A fitted model's guesses (not calculations).

## PbSe2O5 [Pba2], (010) surface
ML-r²SCAN+rVV10 results
ionization potential (IP): 6.91 eV